Estimates for ideal, clean interfaces

Formula, Functional, Remark, Work of separation [J/m²]
zinc(0001)/zinc diselenide (100) stack, estimated r2SCAN+rVV10, this method failed a lab check: work of separation, 0.59
thorium mononitride (100)/Ti2GaC(0001) stack, estimated r2SCAN+rVV10, -, 2.41